tetragonal I₅NaPb₂(102) surface (I4/mcm) / ML-r2SCAN+rVV10 / surface formation energy 0.24 J m-2
trigonal GeMgO₆W(0001) surface (P3̄1c) / ML-r²SCAN / surface formation energy 0.75 J m-2
orthorhombic Cu₄SiZn(021) surface (Pnma) / ML-RPBE / surface formation energy 0.91 J m-2
tetragonal CoPt₅SnY(101) surface (P4/mmm) / ML-PBEsol / surface formation energy 1.75 J m-2
orthorhombic InSScSe₂Tl(102) surface (Pnma) / ML-r2SCAN+rVV10 / surface formation energy 0.45 J m-2
trigonal C₂ScZr₂(011̄1) surface (P3̄m1) / ML-r²SCAN / surface formation energy 1.65 J m-2
InTeCl (C2/m), (40-3) surface / ML-r2SCAN+rVV10 / surface formation energy 0.21 J m-2
tetragonal NbRh₂Zn(100) surface (I4/mmm) / ML-r²SCAN / surface formation energy 2.25 J m-2
rhombohedral O₁₂S₃Ta₅(011̄2) surface (R3̄) / ML-r²SCAN / surface formation energy 0.59 J m-2
cubic AlCo₄Fe₃(310) surface (Im3̄m) / ML-r²SCAN / surface formation energy 2.89 J m-2
tetragonal Co₄CuLi₃Nb₅P₇(101) surface (I4/m) / ML-r²SCAN / surface formation energy 1.63 J m-2
tetragonal O₂Tc(110) surface (P4₂/mnm) / ML-r2SCAN+U+rVV10 / surface formation energy 1.67 J m-2
CsAuC8 (Pmmm), (401) surface / ML-r2SCAN+rVV10 / surface formation energy 0.42 J m-2
tetragonal Ba₂Zn(100) surface (I4/mmm) / ML-r2SCAN+rVV10 / surface formation energy 0.55 J m-2
Ru3Co3Pd2 (P4/mmm), (111) surface / ML-r²SCAN / surface formation energy 2.18 J m-2
Sb3AsS4Br3Cl (P1), (111) surface / ML-r2SCAN+rVV10 / surface formation energy 0.20 J m-2
tetragonal Be₂GaNb₄Si₅(111) surface (P4mm) / ML-r²SCAN / surface formation energy 2.11 J m-2
Rb2LiCoH6 (P-3m1), (10-11) surface / ML-r²SCAN / surface formation energy 0.27 J m-2
tetragonal Au₄NaZn₄(110) surface (I4/m) / ML-r²SCAN / surface formation energy 0.72 J m-2
orthorhombic La₂O₅Sr₂(001) surface (Cmcm) / ML-r²SCAN / surface formation energy 0.81 J m-2
tetragonal N₆W₂Y₃(001) surface (I4/mmm) / ML-r²SCAN / surface formation energy 1.28 J m-2
monoclinic Er₃Si₄Zr₂(100) surface (P2₁/c) / ML-r²SCAN / surface formation energy 1.34 J m-2
orthorhombic F₃RbSn(110) surface (Pna2₁) / ML-r²SCAN / surface formation energy 0.17 J m-2
orthorhombic Ir₂K₆O₉(010) surface (Pmmn) / ML-r2SCAN+U+rVV10 / surface formation energy 0.42 J m-2